Approximate values from a learned model (not first-principles results)

At the ML-r²SCAN level, Rh alloyed with In (T = 550 K) shows a free energy of segregation to grain boundaries of -0.54 eV.
At the ML-r²SCAN level, Rh alloyed with Zr (T = 800 K) shows a free energy of segregation to grain boundaries of -0.53 eV.